Values estimated by a neural network for materials that may not exist (not first-principles results):

1. interface of Ga₀.₈₇₅In₀.₁₂₅P with In₀.₁₈₇₅Al₀.₈₁₂₅As₀.₃₁₂₅P₀.₆₈₇₅ grown on GaAs(001): ML-HSE06 + spin-orbit coupling (remark: this method failed a lab check) conduction band offset E_c(second layer) − E_c(first layer) -0.16 eV
2. La₄NiGa (C2/c): ML-r²SCAN modulus of elasticity in shear 13.1 GPa
3. Fm-3m CaS(100) on P4/nmm SnO(001): ML-r²SCAN+rVV10 with HSE06 band edges valence band offset E_v(film) − E_v(substrate) -1.12 eV
4. amorphous Zr40Ti39Ta21 oxide: ML-r²SCAN+rVV10 (remark: a learned potential made the glass) Young's modulus 121 GPa
5. Gd(SO₄)(OH) (P2₁/c), (1 0 2̄) facet, from the bulk band edges: ML-HSE06 ionization energy 8.83 eV
6. Ca₃As₈Te₃ (Pmn2₁), neutral calcium monovacancy, Ca-rich: ML-r²SCAN+rVV10 formation energy E_f 5.17 eV
7. Li2CeMgSe4 (P2/m), (110) surface: an ML model of the study of adsorption in HSE06 (starting from r²SCAN+rVV10's structures) CO adsorption energy (HSE06) -0.31 eV
8. Sc₄NiS₃ (Cmmm), (2 0 1) facet: ML-r²SCAN workfunction 3.24 eV
9. Zr₃In in contact with c-BN (001): ML-r²SCAN with HSE06 band edges (remark: this method failed a lab check) n-type barrier height 3.08 eV
10. RbAu₂Ge₂ (Fmmm), (0 1 0) facet: ML-r²SCAN surface energy γ 0.40 J m⁻²
11. interface of Cd₀.₆₂₅Zn₀.₃₇₅Se with Ga₀.₃₁₂₅In₀.₆₈₇₅As grown on Zn₀.₀₆₂₅Cd₀.₅₆₂₅Mg₀.₃₇₅Se(001): ML-HSE06 + spin-orbit coupling (remark: this method failed a lab check) conduction band offset E_c(second layer) − E_c(first layer) -0.36 eV
12. Sr₂Ir₉B₆ (P1̄): ML-r²SCAN bulk elastic modulus 220 GPa